Neural-network predictions for possibly hypothetical materials (not first-principles results):

CsZrF5 [P4/mmm] by ML-DFT (r2SCAN) -> hole effective mass 8 m_0
Mg8SbTe6I [Pmn2_1], carriers: holes by ML-HSE06 with spin-orbit coupling where it matters, averaged at 300 K -> average hole effective mass (HSE06) 1.0 m_0
Ca5Co2N6 [C2/c] by ML-DFT (r2SCAN) -> hole effective mass 4 m_0
Mg2Ti(CN2)N2 [P2_1] by ML-r2SCAN+rVV10 -> hole effective mass 2.0 m_0
C12H16O2 [P-1] by ML-r2SCAN+rVV10 -> hole effective mass 7 m_0
B30H34P2S2 [P1] by ML-r2SCAN+rVV10 -> hole effective mass 11 m_0
MgSn2Se4 [C2] by ML-r2SCAN+rVV10 -> hole effective mass 0.7 m_0
MgAgAs-type DyPdSb by ML-DFT (r2SCAN) -> hole effective mass 0.24 m_0
Ca3PbSe4 [Pmmm] by ML-r2SCAN+rVV10 -> hole effective mass 0.4 m_0
MgSi7P2 [I-4m2] by ML-DFT (r2SCAN) -> hole effective mass 0.5 m_0
SrAl(NO)(CN)5·4H2O [P-1] by ML-r2SCAN+rVV10 -> hole effective mass 14 m_0
BaAg2F6 [C2/c] by ML-DFT (r2SCAN) -> hole effective mass 18 m_0
Ga2HfO5 [Cmcm] by ML-DFT (r2SCAN) -> hole effective mass 1.9 m_0
LiNiVF6 [P4_2nm] by ML-r2SCAN+U -> hole effective mass 31 m_0
TlScMo2O8 [P-3m1] by ML-DFT (r2SCAN) -> hole effective mass 3.1 m_0
La2CuTiO6 [P2_1/c] by ML-r2SCAN+U -> hole effective mass 1.7 m_0